ZrTa5MnV3O20 in R3 by ML-r2SCAN+U => effective mass of electrons 8 m₀